Estimates for ideal, clean interfaces

Formula & Theory & Remark & Work of separation [J/m²] \\
\hline
film of hexagonal Ti2AlC (0001) on MAX-phase V2GaC (0001) & estimated r2SCAN+rVV10 & - & 5.4 \\
film of B2 HoMg (100) on tetragonal Na2HgO2 (001) & estimated r2SCAN+rVV10 & this method failed a lab check: work of separation & 2.5 \\
film of hexagonal Cd (10-11) on cubic HoTl (110) & estimated r2SCAN+rVV10 & - & 1.6 \\
film of tetragonal BiOF (001) on c-BN (110) & estimated r2SCAN+rVV10 & - & 1.2 \\
Fm-3m YN(100) on Cmc21 K2Se3(010) & estimated r2SCAN+rVV10 & - & 0.7 \\
Au (001) on a Mo2N (100) substrate & estimated r2SCAN+rVV10 & this method has passed no lab check, and failed one on pairs that react & 2.8 \\
Cu (111) on a CoSi2 (110) substrate & estimated r2SCAN+rVV10 & this method has passed no lab check, and failed one on pairs that react & 3.2 \\
film of monoclinic TiS3 (001) on cubic Ag2O (100) & estimated r2SCAN+rVV10 & - & 0.7 \\
film of hexagonal Ta2GaC (0001) on rhombohedral Ba3Nb2O8 (0001) & estimated r2SCAN+rVV10 & this method failed a lab check: work of separation & 0.6 \\
CuAu (101) on a RuSi (110) substrate & estimated r2SCAN+rVV10 & this method has passed no lab check, and failed one on pairs that react & 2.5 \\
film of orthorhombic Ag2GeO3 (001) on tetragonal CaO2 (001) & estimated r2SCAN+rVV10 & - & 0.8 \\
film of tetragonal TaO2 (110) on hexagonal TiSe (10-10) & estimated r2SCAN+rVV10 & - & 1.7 \\
film of cubic C (111) on rhombohedral RbErO2 (0001) & estimated r2SCAN+rVV10 & - & 0.5 \\
film of rock-salt ThSe (100) on L12 Ni3Si (100) & estimated r2SCAN+rVV10 & - & 3 \\
film of tetragonal FePt (101) on C40 TaGe2 (10-11) & estimated r2SCAN+rVV10 & - & 3.2 \\
film of monoclinic Pt3Si (10-1) on CsCl-type TlCl (100) & estimated r2SCAN+rVV10 & this method failed a lab check: work of separation & 0.6 \\
Ce (111) on a Ca-terminated CaSnO3 (010) substrate & estimated r2SCAN+rVV10 & this method failed a lab check: a work of adhesion's change between two substrates & 1.6 \\
film of bcc W (110) on tetragonal Mo5Si3 (100) & estimated r2SCAN+rVV10 & - & 4.9 \\
film of hexagonal Hf (0001) on orthorhombic Hf3AlN (001) & estimated r2SCAN+rVV10 & - & 4 \\
film of rock-salt NdN (100) on rock-salt NaI (100) & estimated r2SCAN+rVV10 & - & 0.4 \\
film of rhombohedral Pd20Te7 (11-20) on trigonal Pr2O3 (0001) & estimated r2SCAN+rVV10 & this method failed a lab check: work of separation & 1.2 \\
P42/mnm TaO2(100) on P63/mcm Ta5N6(0001) & estimated r2SCAN+rVV10 & - & 2.2 \\
Cu (001) on a Ta2O5 (100) substrate & estimated r2SCAN+rVV10 & this method failed a lab check: a work of adhesion's change between two substrates & 1 \\
Cmcm ScSi(111) on Im-3m Ta(110) & estimated r2SCAN+rVV10 & - & 3.7 \\
Fm-3m PtSn2(111) on P41212 TeO2(100) & estimated r2SCAN+rVV10 & this method failed a lab check: work of separation & 0.7 \\
film of hexagonal TiB2 (10-12) on fcc Cu (110) & estimated r2SCAN+rVV10 & - & 3.6 \\
Pm-3m NbO(100) on F-43m ScAuSn(100) & estimated r2SCAN+rVV10 & this method failed a lab check: work of separation & 2.3 \\
film of cubic V3Sn (100) on hexagonal Pt2Ge (10-11) & estimated r2SCAN+rVV10 & - & 4 \\
film of hexagonal Ta2AlC (0001) on orthorhombic perovskite NaMgF3 (001) & estimated r2SCAN+rVV10 & this method failed a lab check: work of separation & 1 \\
film of TiSi2 (001) (Fddd) on cubic FeNi3 (100) & estimated r2SCAN+rVV10 & - & 5.2 \\
film of monoclinic Nb2Se3 (10-1) on rhombohedral AlF3 (10-14) & estimated r2SCAN+rVV10 & this method failed a lab check: work of separation & 0.3 \\
film of cubic LaSn3 (100) on tetragonal HgCdTe2 (001) [zincblende (100)] & estimated r2SCAN+rVV10 & this method failed a lab check: work of separation & 1.3 \\